Estimates for ideal, clean interfaces

Compound & Method & Work of separation W_sep [J m⁻²] \\
\hline
YSi₂(001) (I4₁/amd)/RhTe(101̄0) (P6₃/mmc) & estimated r2SCAN+rVV10 & 1.7 \\